# Machine-learning estimates for known or invented materials

When As$_{17}$Ge$_5$Se$_{72}$Te$_6$ glass is calculated with ML-r²SCAN+D3 (remark: a learned potential made the glass), the form. energy is 0.00 eV per atom.
We ran ML-r2SCAN on Sn3Sr on amorphous Al2O3 (remark: a learned potential made the glass) and found that its unrelaxed interfacial separation energy per unit area is 1.19 J/m2.